At the ML-r2SCAN level, In5Cs5O13 (#1) shows a G of 13.4 GPa.
At the ML-HSE06 + spin-orbit coupling level, the In0.9375Ga0.0625As0.5625P0.4375–Si0.125Ge0.875 heterointerface grown on GaAs(001) (remark: this method failed a lab check) shows a conduction band offset (second layer relative to the first layer) of 0.37 eV.